Machine-learning estimates for real and hypothetical materials (not simulated directly)

Q: What does ML-DFT (r2SCAN) give for Cu3 Ir8 (C2/m, #12)?
A: The bulk modulus is 300 GPa.

Q: What does ML-r2SCAN+rVV10 give for the W(110)/LaInO₃(001) interface (remark: this method failed a lab check)?
A: The work of separation is 2.84 J/m².